{"formula": "Cu(111) bonded to AlF3(01−12) (rhombohedral trifluoride structure)", "xc": "ML-r²SCAN+rVV10 with HSE06 band edges", "φ_Bn [eV]": 2.03}
{"formula": "K(110) bonded to Si2N2O(110) (sinoite structure)", "xc": "ML-r²SCAN+rVV10 with HSE06 band edges", "φ_Bn [eV]": 3.06}
{"formula": "Ga(010) bonded to SrMoO4(001) (scheelite structure)", "xc": "ML-r²SCAN+rVV10 with HSE06 band edges", "φ_Bn [eV]": 0.79}
{"formula": "Pd(001) bonded to LaGaO3(100) (orthorhombic perovskite structure)", "xc": "ML-r²SCAN+rVV10 with HSE06 band edges", "φ_Bn [eV]": 2.60}
{"formula": "Bi(0001) bonded to Na2O(110) (antifluorite structure)", "xc": "ML-r²SCAN+rVV10 with HSE06 band edges", "φ_Bn [eV]": 1.19}
{"formula": "AgMg(110) bonded to Ca-terminated CaZrO3(010) (orthorhombic perovskite structure)", "xc": "ML-r²SCAN+rVV10 with HSE06 band edges", "φ_Bn [eV]": 1.58}
{"formula": "Ga(010) bonded to LaAlO3(10−14) (rhombohedral perovskite structure)", "xc": "ML-r²SCAN+rVV10 with HSE06 band edges", "φ_Bn [eV]": 1.44}
{"formula": "CoAl(110) bonded to MgSiN2(100) (β-NaFeO2 structure)", "xc": "ML-r²SCAN+rVV10 with HSE06 band edges", "φ_Bn [eV]": 3.15}
{"formula": "Pt3Sn(111) on LiAlO2(100) (γ-LiAlO2 structure)", "xc": "ML-r²SCAN+rVV10 with HSE06 band edges", "φ_Bn [eV]": 3.02}
{"formula": "V(110) bonded to Na2O(111) (antifluorite structure)", "xc": "ML-r²SCAN+rVV10 with HSE06 band edges", "φ_Bn [eV]": 2.32}
{"formula": "Pb(001) bonded to YAlO3(010) (orthorhombic perovskite structure)", "xc": "ML-r²SCAN+rVV10 with HSE06 band edges", "φ_Bn [eV]": 3.74}
{"formula": "V(110) on Ta3N5(011) (pseudobrookite structure)", "xc": "ML-r²SCAN+rVV10 with HSE06 band edges", "φ_Bn [eV]": 0.18}
{"formula": "CoAl(110) bonded to ZrO2(210) (polar orthorhombic hafnia structure)", "xc": "ML-r²SCAN+rVV10 with HSE06 band edges", "φ_Bn [eV]": 1.86}
{"formula": "Ni(111) bonded to LiCl(110) (rock salt structure)", "xc": "ML-r²SCAN+rVV10 with HSE06 band edges", "φ_Bn [eV]": 3.70}
{"formula": "Fe(110) on LaOCl(001) (matlockite structure)", "xc": "ML-r²SCAN+rVV10 with HSE06 band edges", "φ_Bn [eV]": 1.55}
{"formula": "La(001) bonded to LaOCl(001) (matlockite structure)", "xc": "ML-r²SCAN+rVV10 with HSE06 band edges", "φ_Bn [eV]": 0.68}
{"formula": "Zn(0001) bonded to Hf-terminated SrHfO3(101) (orthorhombic perovskite structure)", "xc": "ML-r²SCAN+rVV10 with HSE06 band edges", "φ_Bn [eV]": 2.52}
{"formula": "Ni(111) bonded to Li2O(111) (antifluorite structure)", "xc": "ML-r²SCAN+rVV10 with HSE06 band edges", "φ_Bn [eV]": 5.03}
{"formula": "Ni(001) bonded to SrF2(111) (fluorite structure)", "xc": "ML-r²SCAN+rVV10 with HSE06 band edges", "φ_Bn [eV]": 3.34}
{"formula": "Pd(111) on Ca-ended CaZrO3(010) (orthorhombic perovskite structure)", "xc": "ML-r²SCAN+rVV10 with HSE06 band edges", "φ_Bn [eV]": 2.70}
{"formula": "Nb(110) bonded to Y2SiO5(−111) (X2 oxyorthosilicate structure)", "xc": "ML-r²SCAN+rVV10 with HSE06 band edges", "φ_Bn [eV]": 2.20}
{"formula": "Pd(001) on Bi2O3(010) (bismite structure)", "xc": "ML-r²SCAN+rVV10 with HSE06 band edges", "φ_Bn [eV]": 1.64}
{"formula": "Tl(0001) bonded to BaO-terminated BaTiO3(001) (cubic perovskite structure)", "xc": "ML-r²SCAN+rVV10 with HSE06 band edges", "φ_Bn [eV]": 1.47}
{"formula": "Rh(111) bonded to Ga2O3(010) (β-gallia structure)", "xc": "ML-r²SCAN+rVV10 with HSE06 band edges", "φ_Bn [eV]": 1.39}